# ML estimates for known or invented materials (not simulated directly)

When a (010)-oriented monoclinic Ca₂Lu₂HfZn₆S₅O₈ surface in Cm is calculated with ML-r²SCAN, the surface energy is 0.99 J/m^2.

When Sn3Se4 in R3m is calculated with ML-vdW-DF-cx, the heat of formation is -0.36 eV per atom.